crystal & symmetry & case & method & remark & VBM depth below vacuum [eV] \\
\hline
NaSr3TaO6 & R-3c & (0001)-oriented surface, from the bulk band edges & ML-r²SCAN & - & 3.58 \\
CsH2PO3 & P21/c & (101) surface, from the bulk band edges & ML-r²SCAN & - & 6.74 \\
ZnSiF6 & R-3 & (01-12) surface, from the bulk band edges & ML-HSE & - & 11.98 \\
ScCuOTe & C2/c & (11-2)-oriented surface, from the bulk band edges & ML-r²SCAN & - & 4.27 \\
K2Mg14Mn8W7O46 & R-3 & (0001) surface, from the bulk band edges & ML-HSE & - & 4.32 \\
PbPr2Si2S8 & Cc & (010)-oriented surface, from the bulk band edges & ML-HSE & 4f levels left out & 6.74 \\
Ba3AlN3 & R-3 & (10-11)-oriented surface, from the bulk band edges & ML-r²SCAN & - & 1.76 \\
Sr5Cu2O8 & I4/mmm & (101)-oriented surface, from the bulk band edges & ML-r²SCAN & - & 5.13 \\